Machine-learning estimates, not calculations

estimated r2SCAN+rVV10 predicts that V2MoO8 (010) with a TaB2 (0001) overlayer (remark: this method failed a lab check: work of separation) has a W_sep of 4.1 J m⁻².

estimated r2SCAN+rVV10 gives Fm-3m CoSi2(111) on C2/m Hf2Te(001) a W_sep of 1.57 J m⁻².

estimated r2SCAN+rVV10 predicts that Fm-3m ScS(100) on I-4 Cu2ZnSnS4(100) (remark: this method failed a lab check: work of separation) has a W_sep of 1.24 J m⁻².

estimated r2SCAN+rVV10 gives LaAsTe (001) with a Ta2B (001) overlayer (remark: this method failed a lab check: work of separation) a W_sep of 2.14 J m⁻².

estimated r2SCAN+rVV10 predicts that ThO2 (111) with a CuAu (001) overlayer (remark: this method failed a lab check: work of separation) has a W_sep of 1.3 J m⁻².

estimated r2SCAN+rVV10 gives Bi2GeO5 (100) with a PtSn (10-10) overlayer (remark: this method failed a lab check: work of separation) a W_sep of 1.16 J m⁻².

estimated r2SCAN+rVV10 predicts that P-3m1 ZrTe2(0001) on Pm-3m MgAg(110) has a W_sep of 0.94 J m⁻².

estimated r2SCAN+rVV10 gives K2S (110) with a rhombohedral Ga2O3 (01-12) overlayer a W_sep of 0.83 J m⁻².

estimated r2SCAN+rVV10 gives Cmmm Nb5B6(010) on P42/mnm NiF2(110) (remark: this method failed a lab check: work of separation) a W_sep of 1.48 J m⁻².

estimated r2SCAN+rVV10 predicts that TiSe (10-10) with a HoS (100) overlayer has a W_sep of 0.82 J m⁻².

estimated r2SCAN+rVV10 predicts that YCu5 (0001) with a SrSn (010) overlayer has a W_sep of 1.55 J m⁻².

estimated r2SCAN+rVV10 gives Cu2ZnGeTe4 (001) with a cubic GeTe (100) overlayer a W_sep of 0.77 J m⁻².

estimated r2SCAN+rVV10 gives YPo (100) with an Ir3Ge7 (110) overlayer a W_sep of 1.74 J m⁻².

estimated r2SCAN+rVV10 predicts that Fm-3m Pd(111) on P-31m Ta2N(10-10) has a W_sep of 4.72 J m⁻².

estimated r2SCAN+rVV10 predicts that FeCo (110) with a Ru (10-11) overlayer has a W_sep of 5 J m⁻².

estimated r2SCAN+rVV10 predicts that NbPd3 (112) with an Au (100) overlayer has a W_sep of 3.16 J m⁻².